ML-HSE06 predicts that a (110) slab of monoclinic Rb3FeO3 (space group C2/m) (from the bulk band edges) has an ionisation energy of 3.14 eV.